1. a-Zr0.53Hf0.47O1.263N0.491: ML-r2SCAN with HSE06's shift (remark: a learned potential made the glass; this method failed a lab check) estimated Tauc gap energy ET 3.50 eV
2. amorphous Si55B45 oxynitride with 45% N: ML-r2SCAN with HSE06's shift (remark: a learned potential made the glass; this method failed a lab check) estimated Tauc gap energy ET 5.11 eV
3. amorphous Si64Ni36 oxynitride with 18% N: ML-r2SCAN with HSE06's shift (remark: a learned potential made the glass; this method failed a lab check) estimated Tauc gap energy ET 4.55 eV
4. a-Sb22Se51Te27: ML-r2SCAN with HSE06's shift (remark: a learned potential made the glass; this method failed a lab check) estimated Tauc gap energy ET 0.86 eV